{"formula": "Li4CoCd3(VO4)4", "sg": "Pm", "xc": "ML-HSE06, on the structure from r2SCAN+U, of the electrons alone, at long wavelengths", "refr. index": 1.93}
{"formula": "Al4In6WO18", "sg": "P-1", "xc": "ML-r2SCAN, of the electrons alone, at long wavelengths", "refr. index": 2.05}
{"formula": "Sr2MnAlS5", "sg": "P1", "xc": "ML-r2SCAN+rVV10 and PBEsol+U", "refr. index": 2.65}
{"formula": "NaPN2", "sg": "I-42d", "xc": "ML-HSE", "refr. index": 1.92}
{"formula": "ZnIn2Ga2Ni3O10", "sg": "P-1", "xc": "ML-HSE06, on the structure from r2SCAN+U, of the electrons alone, at long wavelengths", "refr. index": 2.02}
{"formula": "RbNb(PO4)2", "sg": "R3", "xc": "ML-r²SCAN", "refr. index": 1.71}
{"formula": "La2ZnAmO6", "sg": "P21/c", "xc": "ML-HSE", "refr. index": 2.18}
{"formula": "K9Be3B10O21(BO3)", "sg": "R3", "xc": "ML-r2SCAN, of the electrons alone, at long wavelengths", "refr. index": 1.518}